Estimates from a network trained on simulations for possibly hypothetical materials.

| crystal | method | remark | density ρ [g/cm3] |
|---|---|---|---|
| S-Ga glass (43 at.% Ga, balance S) | ML-r²SCAN+rVV10 | a learned potential made the glass | 3.62 |
| Fe-B-Si glass (29 at.% B and 22 at.% Si, balance Fe) | ML-r2SCAN | a learned potential made the glass | 6.18 |
| Al40.9O54.3N4.7 glass | ML-r²SCAN+rVV10 | a learned potential made the glass | 3.17 |
| amorphous Fe79Si14Ta5P2 | ML-r2SCAN | a learned potential made the glass | 7.87 |
| Zn46Si6.3O26.3N21.5 glass | ML-r²SCAN+rVV10 | a learned potential made the glass | 5.05 |
| Te-Se-Zr glass (28 at.% Se and 27 at.% Zr, balance Te) | ML-r²SCAN+rVV10 | a learned potential made the glass | 5.33 |
| Ge-Se-Hf glass (35 at.% Se and 30 at.% Hf, balance Ge) | ML-r²SCAN+rVV10 | a learned potential made the glass | 8.19 |
| amorphous In73Zn24Sn3 oxide | ML-r²SCAN+rVV10 | a learned potential made the glass | 6.66 |
| amorphous Hf49Si28Ir23 oxynitride with 30% N | ML-r²SCAN+rVV10 | a learned potential made the glass | 7.96 |
| (La0.63Sc0.37)2O3 glass | ML-r²SCAN+rVV10 | a learned potential made the glass | 5.56 |
| amorphous Co81B10Ta9 | ML-r2SCAN | a learned potential made the glass | 9.89 |
| tin indium tungsten oxide glass (Sn0.47In0.38W0.15O1.96) | ML-r²SCAN+rVV10 | a learned potential made the glass | 6.78 |
| Ge-B-O glass (cation ratio Ge:B = 83:17) | ML-r²SCAN+rVV10 | a learned potential made the glass | 3.39 |
| amorphous Nb60B33C7 | ML-r2SCAN | a learned potential made the glass | 7.43 |
| non-crystalline Ca-Ti-La (40 at.% Ti and 19 at.% La, balance Ca) | ML-r2SCAN | a learned potential made the glass | 3.23 |
| amorphous Zr65Ta35 | ML-r2SCAN | a learned potential made the glass | 9.45 |
| Se-S-Ge-Sb glass (36 at.% S, 13 at.% Ge and 11 at.% Sb, balance Se) | ML-r²SCAN+rVV10 | a learned potential made the glass | 3.75 |
| amorphous Zr29Ti28Ge25Si18 oxide | ML-r²SCAN+rVV10 | a learned potential made the glass | 4.06 |
| amorphous Ge26Te53Sb21 | ML-r²SCAN+rVV10 | a learned potential made the glass | 5.68 |
| amorphous Si66Zr19Zn15 oxide | ML-r²SCAN+rVV10 | a learned potential made the glass | 3.11 |
| IGTO glass (Ga:Sn:In = 53:24:23) | ML-r²SCAN+rVV10 | a learned potential made the glass | 6.06 |
| non-crystalline W-Nb-Zr (22 at.% Nb and 11 at.% Zr, balance W) | ML-r2SCAN | a learned potential made the glass | 14.63 |
| amorphous In61Zn17Sn17Si5 oxide | ML-r²SCAN+rVV10 | a learned potential made the glass | 6.47 |
| germanium barium oxide glass (Ge0.63Ba0.37O1.63) | ML-r²SCAN+rVV10 | a learned potential made the glass | 4.77 |
| (Y0.91B0.09)2O3 glass | ML-r²SCAN+rVV10 | a learned potential made the glass | 4.97 |
| amorphous As29Si20Te38S13 | ML-r²SCAN+rVV10 | a learned potential made the glass | 4.24 |
| amorphous Si94Zr6 oxynitride with 20% N | ML-r²SCAN+rVV10 | a learned potential made the glass | 2.58 |
| non-crystalline Ni-B-Co (27 at.% B and 6 at.% Co, balance Ni) | ML-r2SCAN | a learned potential made the glass | 8.23 |
| tantalum hafnium oxide glass (Ta0.75Hf0.25O2.375) | ML-r²SCAN+rVV10 | a learned potential made the glass | 7.98 |
| amorphous Zr73Ti15Si12 oxide | ML-r²SCAN+rVV10 | a learned potential made the glass | 4.91 |
| hafnium tantalum aluminum oxide glass (Hf0.42Ta0.34Al0.24O2.05) | ML-r²SCAN+rVV10 | a learned potential made the glass | 7.71 |
| non-crystalline Co-Hf-B (18 at.% Hf and 7 at.% B, balance Co) | ML-r2SCAN | a learned potential made the glass | 10.48 |